- InGe2 (Cmcm): ML-DFT (r2SCAN) energy width ΔE of the hyperbolic window 0.009 eV